Surrogate-model predictions

formula & functional & remark & work of separation [J/m²] \\
\hline
Ti$_{8}$Se$_{3}$(001) on KMgF$_{3}$(110) & ML-predicted r2SCAN+rVV10 & this method failed a lab check: work of separation & 0.9 \\
Al(111) on LiYF$_{4}$(112) (scheelite type) & ML-predicted r2SCAN+rVV10 & this method failed a lab check: a work of adhesion's change between two substrates & 0.4 \\
Fe(110) on AlN(11−20) (wurtzite type) & ML-predicted r2SCAN+rVV10 & this method failed its lab check & 2.6 \\
HfTe$_{5}$(010) on ZrTe$_{2}$(0001) & ML-predicted r2SCAN+rVV10 & - & 0.2 \\
Li(110) on LaAlO3(11−20) (rhombohedral perovskite structure) & ML-predicted r2SCAN+rVV10 & this method failed a lab check: a work of adhesion's change between two substrates & 1.3 \\
TmAu(111) on TiSi$_{2}$(010) [Cmcm] & ML-predicted r2SCAN+rVV10 & - & 2.8 \\
YB$_{6}$(110) on AlInAs$_{2}$(112) [zincblende (110)] & ML-predicted r2SCAN+rVV10 & this method failed a lab check: work of separation & 1.6 \\
SiC(110) [F-43m] on TaRuSb(110) & ML-predicted r2SCAN+rVV10 & - & 3.3 \\
TiAl$_{3}$(112) on SnNb$_{2}$O$_{6}$(100) & ML-predicted r2SCAN+rVV10 & this method failed a lab check: work of separation & 1 \\
Nb$_{2}$B$_{3}$(010) on CuAu(001) & ML-predicted r2SCAN+rVV10 & - & 4 \\
FePd(001) on GaAs(100) & ML-predicted r2SCAN+rVV10 & this method failed a lab check: work of separation & 3 \\
hexagonal CdS(0001)A on GaAs(111)A & ML-predicted r2SCAN+rVV10 & - & 0.9 \\
KAlF$_{4}$(102) on monoclinic HfZrO$_{4}$(102) [ferroelectric hafnia (210)] & ML-predicted r2SCAN+rVV10 & - & 0.8 \\
cubic ZnS(110) on Au$_{2}$O$_{3}$(110) & ML-predicted r2SCAN+rVV10 & - & 1.9 \\
Nb$_{2}$AlC(0001) on ScNi$_{2}$(111) & ML-predicted r2SCAN+rVV10 & - & 4.8 \\
LaSn$_{3}$(111) on Sm$_{2}$O$_{2}$Te(101) & ML-predicted r2SCAN+rVV10 & this method failed a lab check: work of separation & 0.8 \\
V$_{2}$AlC(0001) on MoP(10-11) & ML-predicted r2SCAN+rVV10 & - & 5.1 \\
Fm-3m HoAs(100) on R-3m RbYS2(0001) & ML-predicted r2SCAN+rVV10 & this method failed a lab check: work of separation & 0.2 \\
Os(0001) on orthorhombic perovskite BaTiO$_{3}$(100) & ML-predicted r2SCAN+rVV10 & this method failed a lab check: work of separation & 2.2 \\
I41/amd YSi2(001) on P-3m1 TiTe2(0001) & ML-predicted r2SCAN+rVV10 & - & 0.5 \\
NiGe(001) on NbPd$_{3}$(001) & ML-predicted r2SCAN+rVV10 & - & 3.5 \\
CdP$_{2}$(100) on TlBr(110) & ML-predicted r2SCAN+rVV10 & - & 0.6 \\
WSi$_{2}$(001) on TiSi(210) & ML-predicted r2SCAN+rVV10 & - & 2.7 \\
SrMg(111) on WC(10-11) & ML-predicted r2SCAN+rVV10 & - & 2.3 \\